## melt-quenched amorphous TaAlSi (atomic ratio Ta:Al:Si = 58:16:26)
ML-r²SCAN results
remark: a learned potential made the glass
density (d): 11.75 g/cc

## YB12/3C-SiC(001) interface
ML-r2SCAN with HSE06 band edges results
remark: this method failed a lab check
n-type SBH: 0.48 eV

## In0.625Ga0.375As/In0.125Ga0.875As0.8125P0.1875 on GaAs0.6875Sb0.3125(001)
ML-HSE06 + spin-orbit coupling results
remark: this method failed a lab check
valence-band offset (In0.625Ga0.375As minus In0.125Ga0.875As0.8125P0.1875): 0.08 eV

## trigonal Y2NaSbSe2 in P-3m1, (01-12) slab
ML-r2SCAN+rVV10 results
VBM depth below vacuum: 4.13 eV

## tetragonal W10V2N13 in I4/mmm, (103) slab
ML-r²SCAN results
electron work function: 4.56 eV

## fcc platinum, Y in dilute solid solution
ML-r²SCAN results
solution energy relative to the elemental solute: -3.85 eV

## NaPuO3 in C2/m
ML-r²SCAN results
electron effective mass m*: 4.5 m₀

## orthorhombic TeS in Fddd, (133) slab, from the bulk band edges
ML-r2SCAN+rVV10 results
VBM depth below vacuum: 5.03 eV

## amorphous Ba44Si33Al23 oxynitride with 59% N
ML-r2SCAN with HSE06's shift results
remark: a learned potential made the glass; this method failed a lab check
estimated optical band gap (Tauc): 3.26 eV

## tetragonal lanthanum orthoniobate (LaNbO4) in I41/amd, (110) slab, from the bulk band edges
ML-r²SCAN results
VBM depth below vacuum: 7.74 eV

## tetragonal Sc9Y6Si5H5N20 in I4/mcm, (112) slab
ML-r²SCAN results
VBM depth below vacuum: 4.25 eV

## tetragonal AlSr3 in P4/mmm
ML-r²SCAN results
unscreened plasma frequency: 3.11 eV